Learned estimates of DFT results for possibly hypothetical materials (not simulated directly).

Compound	Space group	Method	Result
N3 Sc2 Ta2	#12	ML-r2SCAN, quasi-harmonic to first order	mean linear thermal expansion at 300 K by r2SCAN 5.9 10⁻⁶/K
K2Er2B2TeO10	P21/c	ML-r²SCAN	electronic permittivity 3.13